Surrogate-model predictions

[ML-estimated HSE06 hybrid DFT] monoclinic HfO₂ (P2₁/c), defect pair of the copper interstitial and the vanadium interstitial: Eb for (Cuᵢ-vanadiumᵢ)⁴⁺ formed from Cuᵢ⁺ + vanadiumᵢ³⁺ (positive means attraction) = -0.21 eV